Machine-learning estimates, not calculations

Task: estimate the ML-estimated r2SCAN+rVV10 result for Fd-3m ZnRh2O4(100) on Fm-3m NaBr(100).
Answer: W<sub>sep</sub> 1.05 J m-2

Q: What does ML-estimated r2SCAN+rVV10 give for the WSi<sub>2</sub>(110) [I4/mmm]/Cs<sub>2</sub>TeBr<sub>6</sub>(111) [Fm-3m] interface (remark: this method failed a lab check: work of separation)?
A: The W<sub>sep</sub> is 1 J m-2.

Q: What does ML-estimated r2SCAN+rVV10 give for the HoTl(100) [Pm-3m]/NiSb(10-11) [P6<sub>3</sub>/mmc] interface?
A: The W<sub>sep</sub> is 3.26 J m-2.

Task: estimate the ML-estimated r2SCAN+rVV10 result for the HfTe<sub>5</sub>(010) [Cmcm]/Ti<sub>3</sub>SiC<sub>2</sub>(0001) [P6<sub>3</sub>/mmc] interface.
Answer: W<sub>sep</sub> 2.44 J m-2

Task: estimate the ML-estimated r2SCAN+rVV10 result for the Ho(10-11) [P6<sub>3</sub>/mmc]/MoSi<sub>2</sub>(101) [I4/mmm] interface.
Answer: W<sub>sep</sub> 3.56 J m-2

Task: estimate the ML-estimated r2SCAN+rVV10 result for the Pt<sub>2</sub>Ge(10-10) [P-62m]/ZnSnP<sub>2</sub>(110) [I-42d] interface (remark: this method failed a lab check: work of separation).
Answer: W<sub>sep</sub> 2.01 J m-2

Task: estimate the ML-estimated r2SCAN+rVV10 result for P4/mmm FePt(101) on Pnma BaCO3(001) (remark: this method failed a lab check: work of separation).
Answer: W<sub>sep</sub> 0.37 J m-2

Q: What does ML-estimated r2SCAN+rVV10 give for the Ni(111) [Fm-3m]/PrSF(001) [P4/nmm] interface (remark: this method failed a lab check: work of separation)?
A: The W<sub>sep</sub> is 1.85 J m-2.

Q: What does ML-estimated r2SCAN+rVV10 give for the YCu<sub>5</sub>(0001) [P6/mmm]/CuAl<sub>2</sub>(110) [I4/mcm] interface?
A: The W<sub>sep</sub> is 3.51 J m-2.

Q: What does ML-estimated r2SCAN+rVV10 give for I-43d Y2C3(110) on Cmcm YGe(010)?
A: The W<sub>sep</sub> is 2.05 J m-2.

Task: estimate the ML-estimated r2SCAN+rVV10 result for the Tc(0001) [P6<sub>3</sub>/mmc]/WSe<sub>2</sub>(0001) [P6<sub>3</sub>/mmc] interface (remark: this method failed a lab check: work of separation).
Answer: W<sub>sep</sub> 1.19 J m-2

Task: estimate the ML-estimated r2SCAN+rVV10 result for I4/mmm TaNi2(112) on I41/amd ZrSiO4(110) (remark: this method failed a lab check: work of separation).
Answer: W<sub>sep</sub> 1.37 J m-2

Task: estimate the ML-estimated r2SCAN+rVV10 result for R3m NiS(11-20) on I4/mmm Pt2Si(112).
Answer: W<sub>sep</sub> 1.67 J m-2

Task: estimate the ML-estimated r2SCAN+rVV10 result for P6/mmm YbSi2(10-11) on P4/nmm NdOCl(001) (remark: this method failed a lab check: work of separation).
Answer: W<sub>sep</sub> 0.42 J m-2

Task: estimate the ML-estimated r2SCAN+rVV10 result for P-3m1 Ta2C(01-11) on F-43m ScNiSb(110) (remark: this method failed a lab check: work of separation).
Answer: W<sub>sep</sub> 2.56 J m-2

Q: What does ML-estimated r2SCAN+rVV10 give for the WSi<sub>2</sub>(001) [I4/mmm]/SnO<sub>2</sub>(100) [P4<sub>2</sub>/mnm] interface (remark: this method failed a lab check: work of separation)?
A: The W<sub>sep</sub> is 2.69 J m-2.

Task: estimate the ML-estimated r2SCAN+rVV10 result for the NdCd(110) [Pm-3m]/TiRu(111) [Pm-3m] interface.
Answer: W<sub>sep</sub> 3.37 J m-2

Q: What does ML-estimated r2SCAN+rVV10 give for Sr(001) on WSi2(110) (molybdenum disilicide structure) (remark: this method has passed no lab check, and failed one on pairs that react)?
A: The W<sub>sep</sub> is 1.67 J m-2.

Q: What does ML-estimated r2SCAN+rVV10 give for P4/mmm NbIr(100) on R-3c LaCuO3(10-14)?
A: The W<sub>sep</sub> is 5.58 J m-2.

Task: estimate the ML-estimated r2SCAN+rVV10 result for the GaSe(0001) [P6<sub>3</sub>/mmc]/CsICl<sub>2</sub>(01-12) [R-3m] interface.
Answer: W<sub>sep</sub> 0.16 J m-2

Task: estimate the ML-estimated r2SCAN+rVV10 result for the LiGaO<sub>2</sub>(100)–Ca(111) interface (remark: this method failed a lab check: a work of adhesion's change between two substrates).
Answer: W<sub>sep</sub> 2.34 J m-2

Task: estimate the ML-estimated r2SCAN+rVV10 result for Fd-3m NdPt2(100) on Cmc21 Bi2SiO5(110) (remark: this method failed a lab check: work of separation).
Answer: W<sub>sep</sub> 2.64 J m-2

Q: What does ML-estimated r2SCAN+rVV10 give for the VN(110)–TiAl(101) interface (remark: this method has passed no lab check, and failed one on pairs that react)?
A: The W<sub>sep</sub> is 3.76 J m-2.

Task: estimate the ML-estimated r2SCAN+rVV10 result for the AcH<sub>2</sub>(110) [Fm-3m]/Al<sub>2</sub>O<sub>3</sub>(100) [C2/m] interface (remark: this method failed a lab check: work of separation).
Answer: W<sub>sep</sub> 0.8 J m-2

Q: What does ML-estimated r2SCAN+rVV10 give for the Au(100) [Fm-3m]/NbFeSb(110) [F-43m] interface (remark: this method failed a lab check: work of separation)?
A: The W<sub>sep</sub> is 2.65 J m-2.

Q: What does ML-estimated r2SCAN+rVV10 give for P63/mmc AlTi4N3(0001) on Fm-3m TiC(100)?
A: The W<sub>sep</sub> is 4.28 J m-2.

Q: What does ML-estimated r2SCAN+rVV10 give for the BaMg<sub>2</sub>Bi<sub>2</sub>(0001) [P-3m1]/CdSnP<sub>2</sub>(110) [I-42d] interface?
A: The W<sub>sep</sub> is 0.85 J m-2.

Q: What does ML-estimated r2SCAN+rVV10 give for P6/mmm YGa2(11-20) on P63/mmc PtSb(10-10)?
A: The W<sub>sep</sub> is 1.6 J m-2.

Task: estimate the ML-estimated r2SCAN+rVV10 result for the TaSb<sub>2</sub>(001) [C2/m]/SrMg(110) [Pm-3m] interface.
Answer: W<sub>sep</sub> 1.99 J m-2

Task: estimate the ML-estimated r2SCAN+rVV10 result for the CaO(100) [Fm-3m]/HgCdTe<sub>2</sub>(100) [P-4m2] [zincblende (110)] interface.
Answer: W<sub>sep</sub> 0.36 J m-2

Task: estimate the ML-estimated r2SCAN+rVV10 result for Pm-3m ErMg(110) on Pnma ZrGe(010).
Answer: W<sub>sep</sub> 2.38 J m-2

Task: estimate the ML-estimated r2SCAN+rVV10 result for P-6m2 TaN(10-11) on P2/c GdTaO4(001) (remark: this method failed a lab check: work of separation).
Answer: W<sub>sep</sub> 2.57 J m-2